Q: What does ML-DFT (PBEsol) give for a (130)-oriented surface of orthorhombic Er3Be2V3Ga6B4 [Imma, #74]?
A: The surface energy is 2.0 J/m².